Machine-learning estimates, not calculations

estimated r²SCAN+rVV10 predicts that a NiAl(110) coating on Si₃N₄(0001) (β-silicon nitride structure) (remark: this method failed its lab check) has a work of separation of 2.11 J/m².

estimated r²SCAN+rVV10 gives Ti₃AlN(110) on Hf₂S(10-10) a work of separation of 3 J/m².

estimated r²SCAN+rVV10 predicts that NbGa₃(001) on AuZn(110) has a work of separation of 2.44 J/m².

estimated r²SCAN+rVV10 predicts that Au(111) on Cs₂PtC₂(10-10) (remark: this method failed a lab check: work of separation) has a work of separation of 0.61 J/m².

estimated r²SCAN+rVV10 gives Ta₂GaC(0001) on Mg₂V₂O₇(001) (remark: this method failed a lab check: work of separation) a work of separation of 2.13 J/m².

estimated r²SCAN+rVV10 gives Ru(10-10) on Cu₂CdSiSe₄(010) (remark: this method failed a lab check: work of separation) a work of separation of 1.98 J/m².

estimated r²SCAN+rVV10 gives NiS(11-20) on trigonal La₂O₃(01-11) (remark: this method failed a lab check: work of separation) a work of separation of 0.89 J/m².

estimated r²SCAN+rVV10 gives MoSe₂(0001) on BaF₂(110) a work of separation of 0.26 J/m².

estimated r²SCAN+rVV10 gives MoC(10-10) on BaMoO₃(111) a work of separation of 3.88 J/m².

estimated r²SCAN+rVV10 predicts that Ru(10-11) on Pd₃B(110) has a work of separation of 4.28 J/m².

estimated r²SCAN+rVV10 predicts that PtSn₂(110) on KMgF₃(110) (remark: this method failed a lab check: work of separation) has a work of separation of 0.35 J/m².

estimated r²SCAN+rVV10 predicts that Bi₂GeO₅(110) on Cu₃TaSe₄(110) has a work of separation of 0.93 J/m².

estimated r²SCAN+rVV10 predicts that CuGaTe₂(110) on LiAlSi(110) has a work of separation of 1.44 J/m².

estimated r²SCAN+rVV10 gives Ba₂Nb₅O₉(001) on IrAs₃(100) (remark: this method failed a lab check: work of separation) a work of separation of 1.35 J/m².

estimated r²SCAN+rVV10 predicts that a Tl(0001) coating on BaWO₄(101) (scheelite type) (remark: this method failed a lab check: a work of adhesion's change between two substrates) has a work of separation of 0.44 J/m².

estimated r²SCAN+rVV10 predicts that TiRu(100) on GaTe(20-1) (remark: this method failed a lab check: work of separation) has a work of separation of 1.44 J/m².

estimated r²SCAN+rVV10 predicts that Fm-3m MgO(100) on F-43m TaRuSb(110) has a work of separation of 0.97 J/m².

estimated r²SCAN+rVV10 gives a Ca(111) coating on MoO₂(100) (tugarinovite type) (remark: this method has passed no lab check, and failed one on pairs that react) a work of separation of 2.55 J/m².

estimated r²SCAN+rVV10 gives P6/mmm AlB2(0001) on Pnma PtSi(100) a work of separation of 2.71 J/m².

estimated r²SCAN+rVV10 predicts that Pr₂O₂S(01-11) on LaCuO₂(01-12) has a work of separation of 1.04 J/m².

estimated r²SCAN+rVV10 gives P21/m TaSe3(001) on Cc Cu2SiS3(010) (remark: this method failed a lab check: work of separation) a work of separation of 0.51 J/m².

estimated r²SCAN+rVV10 predicts that TiAl(001) on Fe₄N(100) has a work of separation of 4.85 J/m².

estimated r²SCAN+rVV10 predicts that Ti₂C(111) on CaCl₂(010) (remark: this method failed a lab check: work of separation) has a work of separation of 1.26 J/m².

estimated r²SCAN+rVV10 predicts that CuTe(001) on PbClF(001) (remark: this method failed a lab check: work of separation) has a work of separation of 0.27 J/m².

estimated r²SCAN+rVV10 predicts that K(110) on C-ended WC(0001) (tungsten carbide structure) (remark: this method has passed no lab check, and failed one on pairs that react) has a work of separation of 1.64 J/m².

estimated r²SCAN+rVV10 gives PtO₂(010) on ZrGeTe₄(010) a work of separation of 0.85 J/m².

estimated r²SCAN+rVV10 predicts that ScGe(111) on MoSi₂(001) has a work of separation of 2.29 J/m².

estimated r²SCAN+rVV10 gives Ti(0001) on BaTiF₆(10-10) (remark: this method failed a lab check: work of separation) a work of separation of 1.15 J/m².

estimated r²SCAN+rVV10 predicts that LiTl(100) on BaHfN₂(001) (remark: this method failed a lab check: work of separation) has a work of separation of 0.69 J/m².

estimated r²SCAN+rVV10 gives ThIr₅(0001) on YH₂(110) a work of separation of 3.39 J/m².

estimated r²SCAN+rVV10 predicts that Pm-3m HoMg(100) on Pmc21 ScAlN2(010) [wurtzite (10-10)] (remark: this method failed a lab check: work of separation) has a work of separation of 2.4 J/m².

estimated r²SCAN+rVV10 predicts that HfTe₂(0001) on PtGe₂(110) has a work of separation of 0.37 J/m².